Short answer: ML-estimated thermal conductivity of BaNbCl7 is 0.48 W/(m K). Short answer: ML-estimated thermal conductivity of Si3Br0.371N3.339O0.22 is 12 W/(m K). Short answer: ML-estimated thermal conductivity of Gd2.93Hf0.07Co5O12 is 32 W/(m K). Short answer: ML-estimated thermal conductivity of ScCu3Se4 is 4.8 W/(m K). Short answer: ML-estimated thermal conductivity of SrFPbSbS3 is 1.1 W/(m K). Short answer: ML-estimated thermal conductivity of AgRbI2 is 0.32 W/(m K). Short answer: ML-estimated thermal conductivity of Sr3.85Ca0.15HoB3O10 is 1.7 W/(m K). Short answer: ML-estimated thermal conductivity of RbBaF3 is 4.5 W/(m K).